At the ML-HSE06 level, C$_{14}$H$_{11}$Cl$_{3}$N$_{4}$O$_{2}$ in P-1, No. 2 shows a predicted bandgap energy of 3.6 eV.
According to ML-HSE06, NiPb$_{6}$KSbSi$_{6}$O$_{21}$ in R-3, No. 148 has a predicted bandgap energy of 4.2 eV.
According to ML-G0W0 with spin-orbit coupling, Ag47SbS24 in Amm2 has a predicted bandgap energy of 1.2 eV.
At the ML-HSE06 level, AcHAt$_{2}$ in R3m, No. 160 shows a predicted bandgap energy of 3.8 eV.
At the ML-GW (G0W0 from r²SCAN) level, AlNaSiTe$_{2}$Se$_{2}$ in C2, No. 5 shows a predicted bandgap energy of 3.4 eV.
According to ML-HSE06, Ga$_{2}$Nd$_{2}$SrO$_{7}$ in P2$_{1}$/c, No. 14 (remark: 4f levels left out) has a predicted bandgap energy of 5.2 eV.
At the ML-HSE06 level, Rb$_{3}$NaSe$_{2}$O$_{6}$ in P1, No. 1 shows a predicted bandgap energy of 5.6 eV.
According to ML-HSE06, RbNdTe2 in R-3m (remark: 4f levels left out) has a predicted bandgap energy of 1.9 eV.